Approximate values from a learned model for possibly hypothetical materials:

## NbAuMnS4 in #129
ML-r2SCAN+rVV10 results
bare plasma frequency ωpl: 2.15 eV

## AlTaCrC in #164
ML-r2SCAN results
bare plasma frequency ωpl: 2.88 eV

## Mo2InCr2ZnMg2 in #6
ML-r2SCAN results
bare plasma frequency ωpl: 2.51 eV

## InCuPt6 in #123
ML-r2SCAN results
bare plasma frequency ωpl: 5.73 eV

## GaIr2Ti in #225
ML-r2SCAN results
bare plasma frequency ωpl: 4.08 eV

## PdFeMnSb in #216
ML-r2SCAN results
bare plasma frequency ωpl: 4.79 eV

## AlRhNi14 in #38
ML-r2SCAN results
bare plasma frequency ωpl: 4.57 eV

## PdIrLa4Te2 in #10
ML-r2SCAN+rVV10 results
bare plasma frequency ωpl: 2.76 eV

## Pt5IrNi9Mn in #99
ML-r2SCAN results
bare plasma frequency ωpl: 4.96 eV

## Sc4NiZr3 in P4/mmm
ML-r2SCAN results
bare plasma frequency ωpl: 3.18 eV

## Bi3Cd in #166
ML-r2SCAN+rVV10, from the Fermi surface results
⟨ωp⟩: 6.14 eV

## AuMg2BaGe in #107
ML-r2SCAN results
bare plasma frequency ωpl: 4.14 eV

## Au2Zn4La in #160
ML-r2SCAN, from the Fermi surface results
⟨ωp⟩: 4.24 eV

## Al5RuU in #123
ML-r2SCAN results
bare plasma frequency ωpl: 3.13 eV

## PdNiCu3TiSc2 in #156
ML-r2SCAN results
bare plasma frequency ωpl: 3.25 eV

## ReWSi4 in #65
ML-r2SCAN results
bare plasma frequency ωpl: 3.23 eV

## Os4Tc4CP in #139
ML-r2SCAN, from the Fermi surface results
⟨ωp⟩: 5.45 eV

## Sc4NiCu2Y in R-3m
ML-r2SCAN results
bare plasma frequency ωpl: 3.35 eV

## AuNiTl8MgSr in #160
ML-r2SCAN results
bare plasma frequency ωpl: 4.07 eV

## Pb14In7C4N2 in #12
ML-r2SCAN results
bare plasma frequency ωpl: 3.20 eV

## AuPtSr5 in #11
ML-r2SCAN results
bare plasma frequency ωpl: 2.02 eV

## Cu2NiPd9 in P4/mmm
ML-r2SCAN results
bare plasma frequency ωpl: 5.32 eV

## WRh in P4/nmm
ML-r2SCAN results
bare plasma frequency ωpl: 6.29 eV

## IrSc6Te2 in #189
ML-r2SCAN results
bare plasma frequency ωpl: 2.00 eV

## Rh4InCrAl6Sc12 in #4
ML-r2SCAN results
bare plasma frequency ωpl: 1.80 eV

## Os2Cu6TlTiSc4 in #123
ML-r2SCAN results
bare plasma frequency ωpl: 3.56 eV

## Sn5Li2Zn4 in #10
ML-r2SCAN results
bare plasma frequency ωpl: 6.43 eV

## Rh4ScSr2Ge3 in #12
ML-r2SCAN results
bare plasma frequency ωpl: 2.93 eV

## Ni21Al3Sc9Ge16 in #174
ML-r2SCAN results
bare plasma frequency ωpl: 2.08 eV

## W8Mo6InTa in #8
ML-r2SCAN results
bare plasma frequency ωpl: 4.67 eV

## Y2AgSb2PdRh5 in Pmm2
ML-r2SCAN results
bare plasma frequency ωpl: 3.30 eV

## Sr2Pt7Al12 in P-6
ML-r2SCAN results
bare plasma frequency ωpl: 3.63 eV